Estimated by a model fitted to DFT

Compound & Symmetry & Case & Theory & Result \\
\hline
zincblende ZnTe & - & interstitial hydrogen atom paired with a silicon-on-tellurium substitution (H_i–Si_Te) & ML-DFT-HSE06 & binding energy (positive if they attract) (Si_Te(-2) + H_i(+1) → Si_Te–H_i(-1)) 1.64 eV \\
zincblende BAs & - & yttrium-on-boron substitution paired with a lanthanum-on-boron substitution (YB–LaB) & ML-DFT-HSE06 & binding energy (positive if they attract) (Fermi level at the valence band's top) 0.1 eV \\
zinc-blende ZnSe & F-43m & Al on Zn's site next to As on Zn's site & estimated DFT-HSE06 & binding energy (positive if they attract) (Al_Zn(+1) + As_Zn(-1) → Al_Zn–As_Zn(0)) 0.6 eV \\
monoclinic ordered Hf0.5Zr0.5O2 & #7 & tantalum-on-hafnium substitution paired with a calcium-on-hafnium substitution (TaHf–CaHf), ordered mixed crystal & ML-estimated DFT-HSE06 & binding energy (positive if they attract) (Ca_Hf(-2) + Ta_Hf(-3) → Ca_Hf–Ta_Hf(-5)) -0.67 eV \\
zinc-blende GaAs & F-43m & C on As's site next to F on As's site & ML-estimated DFT-HSE06 & binding energy (positive if they attract) (C_As(-1) + F_As(0) → C_As–F_As(-1)) 0.22 eV \\
rutile TiO2 & #136 & oxygen vacancy paired with a boron-on-titanium substitution (VO–BTi) & ML-DFT-HSE06 & binding energy (positive if they attract) (Fermi level at mid-gap) 0.65 eV \\
wurtzite AlN & P63mc & Fe on Al's site next to S on N's site & ML-DFT-HSE06 & binding energy (positive if they attract) (Fe_Al(-1) + S_N(+1) → Fe_Al–S_N(0)) 1.2 eV \\
zinc-blende AlAs & F-43m & Se on As's site next to Sn on Al's site & estimated DFT-HSE06 & binding energy (positive if they attract) (Se_As(+1) + Sn_Al(+1) + 2 e⁻ → Se_As–Sn_Al(0)) 0.33 eV \\